Estimates for ideal, clean interfaces

Fd-3m PrMg2(110) on Fm-3m YPo(100) by ML-estimated r2SCAN+rVV10 => work of separation 1.28 J/m²
P-3m1 Ti<sub>2</sub>O (0001)/Fd-3m MgAl<sub>2</sub>O<sub>4</sub> (111) interface by ML-estimated r2SCAN+rVV10 (remark: this method failed a lab check: work of separation) => work of separation 3.67 J/m²
Pm-3m SrTl (111)/Pm-3m PrMg (111) interface by ML-estimated r2SCAN+rVV10 => work of separation 2.05 J/m²
Fm-3m Al (100)/Pm-3m RbMnF<sub>3</sub> (100) interface by ML-estimated r2SCAN+rVV10 (remark: this method failed a lab check: work of separation) => work of separation 0.88 J/m²
P6/mmm YSi<sub>2</sub> (10-10)/Pm-3m CuAu<sub>3</sub> (100) interface by ML-estimated r2SCAN+rVV10 => work of separation 3.27 J/m²
P-3m1 HfS<sub>2</sub> (0001)/P-6m2 GaSe (0001) interface by ML-estimated r2SCAN+rVV10 => work of separation 0.29 J/m²
Ce (001)/fluorite-type CoSi<sub>2</sub> (111) stack by ML-estimated r2SCAN+rVV10 (remark: this method has passed no lab check, and failed one on pairs that react) => work of separation 3.7 J/m²
Fm-3m Ni (110)/F-43m InP (110) interface by ML-estimated r2SCAN+rVV10 (remark: this method failed a lab check: work of separation) => work of separation 3.12 J/m²
Pm-3m TmIn<sub>3</sub> (110)/C2/c Lu<sub>2</sub>SiO<sub>5</sub> (20-1) interface by ML-estimated r2SCAN+rVV10 (remark: this method failed a lab check: work of separation) => work of separation 1.31 J/m²
P63/mmc BN(0001) on P-3m1 CaCd2Sb2(10-11) by ML-estimated r2SCAN+rVV10 => work of separation 0.27 J/m²
P6<sub>3</sub>/mmc Ti<sub>2</sub>AlC (0001)/P-6m2 MoP (10-10) interface by ML-estimated r2SCAN+rVV10 => work of separation 4.7 J/m²
Pm-3m TiRe (110)/Cmcm ScSi (111) interface by ML-estimated r2SCAN+rVV10 => work of separation 4.31 J/m²